compound	symmetry	system	functional	formation energy [eV]
GdPd2Ge2	I4/mmm	neutral Gd vacancy, Gd-rich	ML-r2SCAN meta-GGA	4.1
MgCo₂Y₆O₁₂	I4₁/amd, no. 141	neutral missing O atom (v(O)), at the O-rich extreme	ML-r²SCAN+U	5.8
Ti₂W₃N₅	C2, no. 5	neutral missing W atom (v(W)), at the W-rich extreme	ML-r2SCAN meta-GGA	0.9
TiWN₂	Pmmn, no. 59	neutral missing N atom (v(N)), at the N-rich extreme	ML-r2SCAN meta-GGA	2.6
Mn₂Be₄Nb₇Al₂Ir₃Rh₂	Cmcm, no. 63	neutral missing Al atom (v(Al)), at the Al-rich extreme	ML-r2SCAN meta-GGA	3.4
Sc₃Zr₅N₈	P4mm, no. 99	neutral missing N atom (v(N)), at the N-rich extreme	ML-r2SCAN meta-GGA	3.8
Si₃VO₆	P6/m, no. 175	neutral missing O atom (Va(O)), at the O-rich extreme	ML-r2SCAN meta-GGA	5.6
Pd26Se3S3	Cmm2	neutral Pd vacancy, Pd-rich	ML-r²SCAN+rVV10	0.4
MgRuSb	F4̄3m, no. 216	neutral missing Sb atom (v(Sb)), at the Sb-rich extreme	ML-r2SCAN meta-GGA	3.2
RhGeO₄	Cmmm, no. 65	neutral missing Rh atom (v(Rh)), at the Rh-rich extreme	ML-r2SCAN meta-GGA	6.2
C₁₀H₈ClN₃O₄	P2₁, no. 4	neutral missing O atom (v(O)), at the O-rich extreme	ML-r2SCAN meta-GGA	1.2
Cd2GeP4	Pnma	neutral Ge vacancy, Ge-rich	ML-r2SCAN meta-GGA	1.9